Estimates, from a fitted model

IIRC the ML-estimated bandgap of CsGdGeS$_4$ is around 3.45 eV.

Sr$_{1.99}$MnNi$_{0.01}$Ge$_2$S$_6$O sample notes — ML-estimated bandgap should be 3.08 eV.